Ca3Mg12Al3Pd4 in Immm, #71
functional: ML-r2SCAN meta-GGA
plasma frequency: 3.90 eV